Estimates for ideal, clean interfaces

## pyrite-type CuS2 (110) on L12 Ni3Si (110)
ML-r²SCAN+rVV10 results
work of separation: 3.2 J/m²

## Sb(0001) on TiSi(001) (FeB structure)
ML-r²SCAN+rVV10 results
remark: this method has passed no lab check, and failed one on pairs that react
work of separation: 1 J/m²

## TiSi2 (001) [Fddd] on rhombohedral MoS2 (0001)
ML-r²SCAN+rVV10 results
remark: this method failed a lab check: work of separation
work of separation: 0.7 J/m²

## cubic NbO (100) on monoclinic As2Se3 (010)
ML-r²SCAN+rVV10 results
remark: this method failed a lab check: work of separation
work of separation: 2.3 J/m²

## bcc W (100) on TiSi2 (010) [Fddd]
ML-r²SCAN+rVV10 results
work of separation: 4.9 J/m²

## hexagonal TiB2 (0001) on fcc Pb (111)
ML-r²SCAN+rVV10 results
work of separation: 2.8 J/m²

## bcc W (110) on TaN (10-10) [P-62m]
ML-r²SCAN+rVV10 results
work of separation: 4.7 J/m²

## R-3m Bi(0001) on P6/mmm MgB2(10-11)
ML-r²SCAN+rVV10 results
work of separation: 0.8 J/m²

## interface between Ru (0001) and Mo2B (101) (CuAl2 type)
ML-r²SCAN+rVV10 results
remark: this method has passed no lab check, and failed one on pairs that react
work of separation: 5.1 J/m²

## cubic Ge (111) on trigonal BaMg2Sb2 (0001)
ML-r²SCAN+rVV10 results
work of separation: 1.1 J/m²

## Fm-3m ScB12(110) on Pm-3m VRh3(110)
ML-r²SCAN+rVV10 results
work of separation: 5.3 J/m²

## Ti(0001) on YAlO3(100) (orthorhombic perovskite structure)
ML-r²SCAN+rVV10 results
remark: this method failed a lab check: a work of adhesion's change between two substrates
work of separation: 2.5 J/m²

## P63/mmc Hf(0001) on I-42d CuInS2(101)
ML-r²SCAN+rVV10 results
remark: this method failed a lab check: work of separation
work of separation: 3.2 J/m²

## cubic TaC (100) on rhombohedral As (0001)
ML-r²SCAN+rVV10 results
work of separation: 1 J/m²

## P4/mcc NbTe4(110) on P4/mmm FePt(101)
ML-r²SCAN+rVV10 results
work of separation: 1.3 J/m²

## P42/mnm CoGa3(100) on I4/mmm Sr3Ti2O7(001)
ML-r²SCAN+rVV10 results
remark: this method failed a lab check: work of separation
work of separation: 1 J/m²